Neural-network predictions for possibly hypothetical materials

crystal, space group, case, functional, remark, result
"junction between InSb₀.₆₂₅P₀.₃₇₅ and Ga₀.₃₁₂₅In₀.₆₈₇₅Sb, coherently strained to (110)-oriented InSb", -, -, ML-HSE06 + spin-orbit coupling, this method failed a lab check, conduction band offset ΔE_c (positive if lower in the first layer) 0.26 eV
Cs₃CaCe₃O₈ (cesium calcium cerium oxide), R3̄m, -, ML-HSE06, -, predicted energy gap 0.00 eV
Ba₂ZrO₄ (barium zirconium oxide), I4/mmm, Fe dopant on a Zr site, "an ML model of the study of a defect (r2SCAN, against HSE06's band edges, with one trapped carrier's self-interaction removed)", further charges may be stable, defect formation enthalpy at mid-gap E_F under the growth conditions most favourable to the defect 0.23 eV
hexagonal NbN(101̄0)/PtAl(100) junction, -, -, ML-r2SCAN+rVV10, this method failed a lab check, work of separation 1.91 J/m²
Ga2O3, C2/m, Mg on Ga's site, ML-HSE06, further charges may be stable, transition level ε(-/0) measured from the VBM 0.79 eV
Sc-Pt compound Sc₄Pt, I4/m, (101) surface plane, ML-r2SCAN, -, work function 3.13 eV
PtF₄(010) grown on SrSe(100), -, -, ML-r2SCAN+rVV10 with HSE06 band edges, -, valence band offset ΔE_v (positive if lower in the substrate) -1.71 eV
"junction between InAs and Al₀.₃₇₅In₀.₆₂₅Sb, coherently strained to (001)-oriented In₀.₈₁₂₅Al₀.₁₈₇₅Sb", -, -, ML-HSE06 + spin-orbit coupling, this method failed a lab check, conduction band offset ΔE_c (positive if lower in the first layer) 1.13 eV
S-doped Co at 900 K, -, -, ML-r2SCAN, -, grain-boundary segregation free energy ΔG_seg -1.01 eV
Cs2HfGe2O6, R-3m, (10-11) surface, ML-r2SCAN, -, E_vac − E_VBM 3.71 eV
Ca₂LaGa₃HfSi₂O₁₄, C2, -, ML-HSE06, -, static k value 18.0
Sc₅Pt₄Si₆ (scandium platinum silicide), Immm, -, ML-r2SCAN, -, bulk modulus K 146 GPa